Calculated results with some random noise added

Within approximate HSE06, F substituting for O paired with an O vacancy in theta-Al2O3 is found to have a pair binding energy at total charge -1 of 0.77 eV.